Surrogate-model predictions

When In migration by the vacancy mechanism in SiC (P63mc) (4H, on C's site, paired with a vacancy of C, charge +1) is calculated with ML-DFT-HSE06, the migration barrier is 6.57 eV.
When As(O)-N(O) in monoclinic hafnium oxide (P2_1/c) is calculated with ML-estimated DFT-HSE06 (remark: shallow levels aren't counted), the (0/−2) level relative to the valence band maximum is 3.16 eV.